Properties predicted by machine learning for possibly hypothetical materials (not simulated directly):

Calculations on MgNiO8P2Sr [P-1] with ML-r2SCAN+U and HSE06 yield a static relative permittivity of 8.4.
With ML-r2SCAN and r2SCAN+rVV10, we obtain for CaSc2Te4 [P2/m] a static relative permittivity of 17.3.
Calculations on (PO)2(Al2O4)(OH)2·2H2O [P-1] with ML-r2SCAN+U+rVV10 and HSE06 yield a static relative permittivity of 5.64.
Calculations on Al3CsF23Na3Pd5 [P4mm] with ML-r2SCAN and HSE06 yield a static relative permittivity of 5.97.